* YCu2 on β-Ga2O3(010): ML-r2SCAN with HSE06 band edges (remark: this method failed a lab check) n-type SBH 0.16 eV
* Ba0.5Pb0.5Hf0.75Ti0.25O3/SrZrxSn1−xO3 (x = 0.75) heterostructure on SrTiO3(001): an ML model of a dielectric-dependent hybrid with spin–orbit coupling (remark: this method failed a lab check) valence band offset ΔE_v (positive if lower in SrZr0.75Sn0.25O3) 1.24 eV